Machine-learning estimates, not calculations

When Be migration by the interstitial mechanism in ZnTe [F-43m] (zinc-blende, charge 0) is calculated with estimated r2SCAN, the kinetic barrier to long-range diffusion is 0.65 eV.
We ran surrogate r2SCAN on the +1 state of interstitial Zr atoms in 4H-SiC and found that its migration enthalpy is 2.24 eV.
When interstitial Cl adjacent to a single Si atom replacing Ga in β-Ga2O3 is calculated with ML-estimated HSE06, the binding energy (positive if they attract) (Si_Ga(+1) + Cl_i(0) → Si_Ga–Cl_i(+1)) is 0.01 eV.
We ran ML-predicted HSE06 on the nearest-neighbour pair of S on the O sublattice and a single C atom replacing Hf in HfO2 [Pca21] and found that its binding energy of the complex formed via C_Hf(-4) + S_O(0) → C_Hf–S_O(-4) is 2.08 eV.
When the H_i defect and the C interstitial side by side in beta-Si3N4 is calculated with ML-HSE06, the neutral complex dissociation energy is 3.2 eV.
When vacancy-mediated Ge_Sn (V_Sn partner) in the -4 charge state in SnO2 (rutile) is calculated with ML-r2SCAN, the migration energy is 2.28 eV.
We ran ML-predicted HSE06 on a Fe atom occupying an Al site paired with S at a N site in wurtzite AlN and found that its charge-conserving binding energy for Fe_Al(-1) + S_N(+1) → Fe_Al–S_N(0) is 1.2 eV.
When diffusing Ru interstitials, q = 0 in HfSiO4 [I41/amd] (zircon-type) is calculated with ML-estimated r2SCAN, the energy barrier for diffusion (excluding formation) is 0.98 eV.